Surrogate-model predictions

Q: What does estimated r2SCAN+rVV10 give for hexagonal WC(112̄0) covered by hexagonal close-packed Os(0001)?
A: The work per unit area to separate the interface into two free surfaces is 5.1 J/m².

Task: estimate the estimated r2SCAN+rVV10 result for orthorhombic Zr₃AlN(010) covered by cubic TiN(100).
Answer: work per unit area to separate the interface into two free surfaces 2.3 J/m²

Task: estimate the estimated r2SCAN+rVV10 result for hexagonal Mg(0001) covered by pyrochlore Bi₂Ir₂O₇(111).
Answer: work per unit area to separate the interface into two free surfaces 3.1 J/m²

Task: estimate the estimated r2SCAN+rVV10 result for Pb(001) bonded to VC(001) (rock salt type) (remark: this method has passed no lab check, and failed one on pairs that react).
Answer: reversible work per unit area to separate the interface into two free surfaces 0.9 J/m²

Q: What does estimated r2SCAN+rVV10 give for cubic HoTe(100) covered by cubic RhSi(100)?
A: The work per unit area to separate the interface into two free surfaces is 1.8 J/m².

Q: What does estimated r2SCAN+rVV10 give for rhombohedral SrCN₂(112̄0) covered by orthorhombic SrCaGe(100)?
A: The work per unit area to separate the interface into two free surfaces is 0.7 J/m².

Q: What does estimated r2SCAN+rVV10 give for Fm-3m Au(100) on R-3m NaInSe2(01-12) (remark: this method failed a lab check: work of separation)?
A: The work per unit area to separate the interface into two free surfaces is 0.9 J/m².

Q: What does estimated r2SCAN+rVV10 give for P21/c NdS2(100) on I41/amd BaCu2O2(001)?
A: The work per unit area to separate the interface into two free surfaces is 1.3 J/m².

Task: estimate the estimated r2SCAN+rVV10 result for Pnma Ni2Si(001) on Fm-3m PbF2(110) (remark: this method failed a lab check: work of separation).
Answer: work per unit area to separate the interface into two free surfaces 0.8 J/m²

Q: What does estimated r2SCAN+rVV10 give for trigonal Si₃N₄(101̄0) covered by cubic SrTiO₃(110)?
A: The work per unit area to separate the interface into two free surfaces is 2.9 J/m².

Task: estimate the estimated r2SCAN+rVV10 result for HfO₂(001) [Pbca] covered by tetragonal Mo₅Ge₃(100) (remark: this method failed a lab check: work of separation).
Answer: work per unit area to separate the interface into two free surfaces 1.6 J/m²

Task: estimate the estimated r2SCAN+rVV10 result for rhombohedral RbHoSe₂(101̄1) covered by hexagonal La(0001) (remark: this method failed a lab check: work of separation).
Answer: work per unit area to separate the interface into two free surfaces 1.1 J/m²

Task: estimate the estimated r2SCAN+rVV10 result for face-centered cubic Pd(100) covered by orthorhombic TiSi(210).
Answer: work per unit area to separate the interface into two free surfaces 4.2 J/m²

Task: estimate the estimated r2SCAN+rVV10 result for rhombohedral NaYS₂(0001) covered by face-centered cubic Rh(111) (remark: this method failed a lab check: work of separation).
Answer: work per unit area to separate the interface into two free surfaces 0.5 J/m²

Q: What does estimated r2SCAN+rVV10 give for 1:2 ordered perovskite Ba₃MgNb₂O₉(0001) covered by face-centered cubic Au(100) (remark: this method failed a lab check: work of separation)?
A: The work per unit area to separate the interface into two free surfaces is 0.9 J/m².

Q: What does estimated r2SCAN+rVV10 give for cubic GaSb(110) covered by cubic LaPb₃(110) (remark: this method failed a lab check: work of separation)?
A: The work per unit area to separate the interface into two free surfaces is 1 J/m².